formula  space group  method  Debye characteristic temperature [K]
ScZrCuCo3  R3m, #160  ML-r2SCAN  361
Zn3Fe2GeS8  Pc, #7  ML-r2SCAN  299
Cu3AlS4  I-42m, #121  ML-r2SCAN  321
tin(IV) selenite  Pa-3, #205  ML-r2SCAN  315
Mg4Zr4ScIn4Pd3  Amm2, #38  ML-r2SCAN  315
Ca3NiRu2O9  C2/c, #15  ML-r2SCAN  547
Y3Ni2Ga4  P-6, #174  ML-r2SCAN  347
Hf6RuTe2  P-62m, #189  ML-r2SCAN  275
VMnRuAg  F-43m, #216  ML-r2SCAN  349
ZrTi2N3  Immm, #71  ML-r2SCAN  809
BaAl2TeO6  C2/c  ML-r2SCAN  383
Mg2Pt2Ga  P4/mbm, #127  ML-r2SCAN  259
Ba2RhTiO6  P2, #3  ML-r2SCAN  492
Sr2FeAlAsO3  P4/nmm, #129  ML-r2SCAN  477
Ca6SiGe  P4/mmm, #123  ML-r2SCAN  335
Sr8Mg2Zn  C2/m, #12  ML-r2SCAN  149